A fitted model's guesses for real and hypothetical materials:

When Cs9TlV10Bi6O39 (P21) is calculated with ML-r²SCAN, the mean electron mass is 8.8 m_e.

We ran ML-r²SCAN on tetragonal BeCoRhO4 (#91) and found that its mean electron mass is 1.87 m_e.

When triclinic FrCs6BaSbS19 (#2) is calculated with ML-r2SCAN+rVV10, the mean electron mass is 3.0 m_e.

When triclinic SrHfBi4O2F14 (#2) is calculated with ML-r²SCAN, the mean electron mass is 1.74 m_e.

We ran ML-r2SCAN+rVV10 on cubic RaIn2SiCl8 (#225) and found that its mean electron mass is 0.68 m_e.

When tetragonal Sr2AgInP2H2 (#115) is calculated with ML-r²SCAN, the mean electron mass is 0.252 m_e.

When KSr2Ti2OsO9 (P4mm) is calculated with ML-r2SCAN+U, the mean electron mass is 0.62 m_e.

We ran ML-r²SCAN on CsRbGa2TaO5(AsO4) (Pm) and found that its mean electron mass is 0.50 m_e.

We ran ML-r2SCAN+rVV10 on Cu2H7C8S3N7 (P21/c) and found that its mean electron mass is 5.6 m_e.

We ran ML-r2SCAN+rVV10 on monoclinic Rb2ZnPH (#11) and found that its mean electron mass is 0.58 m_e.

We ran ML-r²SCAN on monoclinic ordered Cs0.5Rb1.5MgSn (#6) and found that its mean electron mass is 0.37 m_e.

We ran ML-r²SCAN on cubic RbMgF3 (rubidium magnesium fluoride) (#221) and found that its mean electron mass is 0.49 m_e.

When monoclinic ordered AcLaMo0.5W0.5N4 (#14) is calculated with ML-r²SCAN, the mean electron mass is 1.48 m_e.

When orthorhombic YB3O6 (yttrium metaborate) (#66) is calculated with ML-r2SCAN+rVV10, the mean electron mass is 1.49 m_e.

We ran ML-r2SCAN+rVV10 on tetragonal VP4H37C24O4 (#84) and found that its mean electron mass is 25.2 m_e.

When monoclinic SrYAgSe3 (#10) is calculated with ML-r²SCAN, the mean electron mass is 0.53 m_e.

We ran ML-r2SCAN+rVV10 on Ca4SnPb7O12 (Pc) and found that its mean electron mass is 0.55 m_e.

We ran ML-r²SCAN on orthorhombic KBa4GaP2O3 (#29) and found that its mean electron mass is 0.58 m_e.

When tetragonal RbSmSe2 (#136) is calculated with ML-r2SCAN+rVV10, the mean electron mass is 0.52 m_e.

When triclinic Sr3CoTaO7 (#1) is calculated with ML-r2SCAN+U, the mean electron mass is 0.89 m_e.

When orthorhombic C3H6Cl4N3O2Cr3 (#36) is calculated with ML-r2SCAN+rVV10, the mean electron mass is 9.5 m_e.

When AgGa(SeO3)2 (Pna21) is calculated with ML-r²SCAN, the mean electron mass is 0.90 m_e.

When triclinic Ge14H12N2O5 (#2) is calculated with ML-r2SCAN+rVV10, the mean electron mass is 1.24 m_e.

When monoclinic Ca3Pb(SeO4)4 (#6) is calculated with ML-r²SCAN, the mean electron mass is 1.37 m_e.

We ran ML-r2SCAN+U on cubic BaSnNiWO6 (#216) and found that its mean electron mass is 2.8 m_e.

We ran ML-r²SCAN on CaSn3F12 (C2/m) and found that its mean electron mass is 1.06 m_e.

When Ba3As4O13 (P-1) is calculated with ML-r²SCAN, the mean electron mass is 0.54 m_e.

When triclinic Ge20H10Cl2N2O2 (#2) is calculated with ML-r2SCAN+rVV10, the mean electron mass is 0.49 m_e.

We ran ML-r2SCAN+U+rVV10 on rhombohedral ZnTi3O7·3H2O (#148) and found that its mean electron mass is 7.5 m_e.

When monoclinic Nd3IrO7 (#14) is calculated with ML-r²SCAN, the mean electron mass is 6.9 m_e.

We ran ML-r2SCAN+rVV10 on monoclinic (N2H5)2(Mn6O4Br2) (#14) and found that its mean electron mass is 0.61 m_e.

When monoclinic La4Sb2O9 (#12) is calculated with ML-r²SCAN, the mean electron mass is 1.09 m_e.